## Ba2TcOF5 (#62)
ML-r2SCAN+rVV10 results
E_coh: 5.45 eV per atom